formula  symmetry  case  functional  remark  result
BaGe0.5Sn0.5O3/LaScO3 heterojunction, strained to AgSbO3 (001)  -  -  an ML model of a dielectric-dependent hybrid + spin-orbit coupling  this method failed a lab check  electron barrier from the first layer into the second 3.95 eV
calcium zinc molybdenum oxide Ca13Zn2MoO17  Pmc2_1  -  ML-r2SCAN meta-GGA  without LO-TO splitting  highest zone-center phonon 604 cm-1
BaPTe3  P2_1/c  Sb-for-Te substitution  ML-r2SCAN+rVV10 with HSE06 band edges  further charges may be stable  transition level above valence band (0/-1) 0.74 eV
Gd2VO4  Pmmn  -  ML-r2SCAN+U  -  formation energy -3.29 eV/atom
C2KLaO6  C2/c  -  ML-r2SCAN meta-GGA  -  electron effective mass 3.9 m_e
Na4P2Se6  P1  -  ML-r2SCAN+rVV10  -  hole mass 2.04 m_e
Br2GeHg3  Cmce  -  ML-r2SCAN meta-GGA  -  electronic permittivity 7.23
scandium rhenium osmium nitride Sc3ReOs2N  Fd-3m  (110) surface plane  ML-r2SCAN meta-GGA  -  surface energy 2.32 J/m2
Ta3C  Pnma  (100) surface  ML-DFT-LDA  -  surface energy 3.39 J/m2
film of MoTe2(0001) (P6_3/mmc) on TiAl3(001) (I4/mmm)  -  -  ML-r2SCAN+rVV10  this method failed a lab check  work of separation 1.09 J/m²
magnesium zinc oxide MgZn7O8  Cm  N-for-O substitution  ML-r2SCAN with HSE06 band edges  further charges may be stable  transition level above valence band (+1/0) 0.59 eV
CoSn2 on 6H-SiC(0001)  -  -  ML-r2SCAN with HSE06 band edges  this method failed a lab check  electron barrier 1.05 eV
P63/mcm Ti5Si3(0001) on F-43m GaP(110)  -  -  ML-r2SCAN+rVV10 with HSE06 band edges  this method failed a lab check  electron barrier 1.19 eV
Sr2AlNbO6 (strontium aluminum niobate)  C2/m  -  ML-r2SCAN meta-GGA  -  electronic permittivity by r2SCAN 4.29
amorphous Ge13Si4S58Hf25  -  -  ML-r2SCAN+rVV10  a learned potential made the glass  Young's modulus 46.3 GPa
lithium cobalt nitride Li2CoN  P2_1/c  -  ML-r2SCAN meta-GGA  -  formation energy -0.35 eV/atom